Properties predicted by machine learning for possibly hypothetical materials:

| crystal | space group | theory | interband ε2 (0.5 eV) |
|---|---|---|---|
| IrCo4Al3 | R-3m, rhombohedral | ML-r2SCAN | 49 |
| MnCo6Ge6 | P6/mmm, hexagonal | ML-r2SCAN | 47 |
| Sr6ZrSc2Si3Pt18 | P4/mmm | ML-r2SCAN | 44.0 |
| Mo2NiP3 | C2/m, monoclinic | ML-r2SCAN | 57 |
| Ra2Li3Sn7Pt2 | P2/m | ML-r2SCAN | 57 |
| Ca2YZn2In4Ag12 | R-3m, rhombohedral | ML-r2SCAN | 126 |
| Y2RuB10 | Pbam | ML-r2SCAN | 15.7 |
| Mg8TiAl3Rh2Au6 | Cmc21, orthorhombic | ML-r2SCAN | 106 |